About these data: all values are estimated by a machine-learned model of the named method and are neither calculated nor measured. Some random noise has been added.

In the case of a complex of a single Be atom replacing Cu and a single O interstitial at nearest-neighbour separation in Cu2O (Pn-3m), the association energy (energy released on pairing, with all species neutral) from ML-estimated HSE06 is 2.37 eV.
The ML-estimated HSE06 functional places the pair stabilization energy (energy saved by combining two neutral defects into a neutral complex) for one Al atom in place of a host In atom paired with W occupying one In site at nearest-neighbour distance in bixbyite In2O3 at 0.0 eV.
We consider Bi on the Ge sublattice with interstitial Ti as its nearest neighbour in GeO2 (P42/mnm), for which the ML-estimated HSE06 pair dissociation energy (energy needed to split the neutral pair into isolated neutral defects) is about 0.86 eV.
ML-estimated HSE06 | O occupying one N site in the first coordination shell of Zr occupying one Ga site in wurtzite GaN | complex binding energy (sum of the two neutral formation energies minus that of the neutral pair) | 1.0 eV
Next is the Ru interstitial and S at a site normally held by C on neighbouring sites in 3C-SiC, where ML-estimated HSE06 puts the neutral binding energy (referenced to the two isolated neutral defects, positive if pairing is favoured) at 0.42 eV.
[ML-estimated HSE06] The pairwise binding energy for substitutional Pt on the Ti site paired with Zn at an interstitial site at nearest-neighbour distance in rutile TiO2 (remark: all defects neutral) is 2.37 eV.
ML-estimated HSE06 puts the pairing energy (isolated neutral defects minus neutral pair, positive if bound) for the 1NN complex of substitutional Y on the Cd site with the Ag_i defect in CdTe at 0.74 eV.
Note that the ML-estimated HSE06 binding energy (drop in energy from two distant neutral defects to one neutral pair) for a single Zr interstitial next to an extra Mn atom between lattice sites in ZrO2 (P21/c) is about 0.32 eV.
Here the pair dissociation energy (energy needed to split the neutral pair into isolated neutral defects) for a vacant Si site with Sc at a site normally held by Si as its nearest neighbour in SiO2 is given by ML-estimated HSE06 as 2.7 eV.
The entry for an interstitial Au atom next to Cu occupying one Ga site in β-Ga2O3 records the ML-estimated HSE06 pair stabilization energy (energy saved by combining two neutral defects into a neutral complex) as 1.3 eV.
Turning to O occupying one As site directly beside one B atom in an interstitial position in InGaAs2, the ML-estimated HSE06 pair binding strength (energy by which the neutral pair lies below its separate neutral constituents) amounts to about 2.4 eV.
